Estimated by a model fitted to DFT

Within surrogate r2SCAN meta-GGA, Se hopping between interstitial positions in rutile germanium dioxide (charge state -2) is found to have a migration barrier of 1.09 eV. Mn hopping between interstitial positions in polar orthorhombic hafnium oxide (charge state +2) was studied in surrogate HSE06 hybrid DFT, where its migration barrier equals 2.84 eV. Within estimated r2SCAN meta-GGA, Ti hopping between interstitial positions in tetragonal zirconia (charge state +3) is found to have a migration barrier of 2.37 eV. Within ML-estimated r2SCAN meta-GGA, Ga hopping between interstitial positions in α-quartz silica (charge state +1) is found to have a migration barrier of 0.39 eV. F hopping between interstitial positions in tetragonal strontium titanate (charge state +1) was studied in ML-estimated HSE06 hybrid DFT, where its migration barrier equals 2.15 eV. Within ML-estimated r2SCAN meta-GGA, I hopping between interstitial positions in silicon (charge state +1) is found to have a migration barrier of 1.79 eV. Ta hopping between interstitial positions in orthorhombic yttrium fluoride (charge state +2) was studied in estimated r2SCAN meta-GGA, where its migration barrier equals 1.67 eV. F migration by the vacancy mechanism in BeO (P63mc) (wurtzite, on O's site, paired with a vacancy of O, charge +3) was studied in surrogate r2SCAN meta-GGA, where its migration barrier equals 2.03 eV. Re hopping between interstitial positions in zinc-blende ZnS (charge state +1) was studied in surrogate r2SCAN meta-GGA, where its migration barrier equals 1.24 eV. Within ML-predicted r2SCAN meta-GGA, Fe migration by the vacancy mechanism in GaAs (F-43m) (zinc-blende, on Ga's site, paired with a vacancy of Ga, charge -3) is found to have a migration barrier of 1.95 eV. Migration of the Fe_Mg–V_Mg pair in magnesium oxide (charge state -2) was studied in ML-HSE06 hybrid DFT, where its migration barrier equals 2.01 eV. Migration of the Lu_Si–V_Si pair in 3C-silicon carbide (charge state +3) was studied in estimated r2SCAN meta-GGA, where its migration barrier equals 5.73 eV.